| compound | space group | case | theory | remark | result |
|---|---|---|---|---|---|
| Pd19Bi5 | No. 25 | (0 0 1) surface plane | ML-RPBE | - | energy of oxygen adsorption with the revised Perdew–Burke–Ernzerhof (RPBE) functional 1.63 eV |
| CuInZrSe2S | No. 63 | fluorine dopant on a sulfur site, in the growth that favours it most | ML-r2SCAN with HSE06 band edges | further charges may be stable | ΔH_f (E_F = E_VBM + E_g/2) 1.12 eV |
| Sr2RhAu | No. 11 | - | ML-r²SCAN | - | plasma frequency 1.84 eV |
| Mo(110)/Ca-terminated CaTiO3(010) (orthorhombic perovskite structure) interface | - | - | ML-r2SCAN+rVV10 with HSE06 band edges | - | barrier height Φ_Bn 0.35 eV |
| ruthenium in hexagonal close-packed cobalt at 750 K | - | - | ML-r²SCAN | - | GB segregation free energy -0.20 eV |
| Sc2Ir2Sb | No. 71 | (0 0 1) surface plane | ML-r²SCAN | - | r²SCAN ΔE_ads(S) -2.29 eV |
| indium in iridium at 750 K | - | - | ML-r²SCAN | - | GB segregation free energy -0.78 eV |
| amorphous Ga12Sb10Ge3S75 | - | - | ML-r2SCAN+D3 | a learned potential made the glass | predicted band gap E_g excluding band-tail states 1.55 eV |
| Bi(01-12)–single-layer Bi2Te3 interface | - | - | ML-r2SCAN+rVV10 | - | unrelaxed separation energy per unit area 0.35 J/m² |
| In0.125Al0.125Ga0.75Sb/InAs on GaSb(001) | - | - | ML-HSE06 with spin–orbit coupling | this method failed a lab check | CBM of InAs relative to In0.125Al0.125Ga0.75Sb -0.95 eV |
| Ba2SiC3 | No. 64 | - | ML-r2SCAN+rVV10 | - | plasma frequency 1.91 eV |
| MgMn2AlCd2Rh2 | No. 63 | - | ML-r²SCAN | - | plasma frequency 3.74 eV |
| amorphous Ge9Al9S82 | - | - | ML-HSE06 | a learned potential made the glass | predicted band gap E_g excluding band-tail states 2.89 eV |
| YSbO3 | Pnma | - | ML-r2SCAN+U | without LO-TO splitting | highest phonon wavenumber at q = 0 (without LO–TO splitting) 643 1/cm |
| Na5CuO2S | No. 123 | - | ML-r²SCAN | - | shear modulus μ 21.4 GPa |
| Si4C3 | I213 | - | ML-r²SCAN | - | compression modulus 176 GPa |
| amorphous Nb0.43Zr0.32B0.25O2.09 | - | - | ML-r²SCAN | a learned potential made the glass | static relative permittivity 17.4 |
| Y3Zr11Te12P4 | No. 156 | - | ML-r²SCAN | - | shear modulus μ 45.7 GPa |
| tetragonal ZnGeP2(110)/monoclinic AlGa3N4(010) [wurtzite (11-20)] interface | - | - | ML-r2SCAN+rVV10 | this method failed a lab check | work of separation 1.41 J/m² |
| Fe3CoV4O16 | No. 10 | - | ML-r2SCAN+U, with HSE06's ε∞ | - | static dielectric constant κ 15.6 |
| SrSc5Te6 | No. 12 | - | ML-r2SCAN+rVV10 | - | plasma frequency 3.39 eV |
| La4SnAs2Se | P2/m | - | ML-HSE06 | - | predicted electronic band gap 0.00 eV |
| fcc copper | - | isolated Pd solute atom | ML-r²SCAN | - | enthalpy of solution from the pure element -0.33 eV |
| LaAuSb | No. 216 | - | ML-r2SCANh | - | formation energy from the elements -1.07 eV per atom |
| amorphous Te0.45Ge0.34Sb0.17S0.04 | - | - | ML-r2SCAN with HSE06's shift | a learned potential made the glass; this method failed a lab check | predicted band gap energy by the Tauc method 0.45 eV |
| YCuTe2 | No. 156 | zirconium dopant on an yttrium site | ML-HSE06 | further charges may be stable | charge-state transition level (0/+) referenced to the VBM 0.67 eV |
| W(110)/ZnF2(110) (rutile structure) interface | - | - | ML-r2SCAN+rVV10 | this method failed a lab check | work of separation 1.07 J/m² |
| Hg0.5Zn0.0625Cd0.4375Se0.4375Te0.5625/MgSe0.125Te0.875 on CdTe(110) | - | - | ML-HSE06 with spin–orbit coupling | this method failed a lab check | CBM of MgSe0.125Te0.875 relative to Hg0.5Zn0.0625Cd0.4375Se0.4375Te0.5625 1.72 eV |
| CsRbAs4Rh4 | No. 156 | - | ML-r²SCAN | - | plasma frequency 3.25 eV |
| film of Zr3Au on diamond(110) | - | - | ML-r²SCAN | - | areal energy density of the interface 2.91 J/m² |
| CaSc4Ba5 | No. 123 | - | ML-r²SCAN | - | compression modulus 16.4 GPa |
| amorphous Hf44Ta30Ti19Nb7 oxide | - | - | ML-r²SCAN | a learned potential made the glass | static relative permittivity 20.3 |